Estimates, from a fitted model

Each compound, then its ML-estimated characteristic Debye temperature [K]
Cd₀.₉₈₉₄Bi₀.₀₂₂₂Se₀.₇₄₁₃S₀.₂₄₇₁ = 186
Nb₀.₉Fe₀.₁ = 301
CsAuC₂N₂ = 133
LaAgSi₃ = 377
Pd₀.₇Pt₀.₃ = 267
Sr₂NiGe₃ = 273
RbLuW₂O₈ = 292
Fe₀.₉₂Ni₀.₀₈ = 426
CaCu₂As₁.₁₈Sb₀.₈₂ = 241
Mn0.1ScTi0.9AgS4 = 288
BaP₂Ru₂ = 322
Li₂ZnSnTe₄ = 183
Ni₆W₆N = 413
GdPr2 = 159
Ca₇Ir₃ = 216
GdFe₃As₂ = 322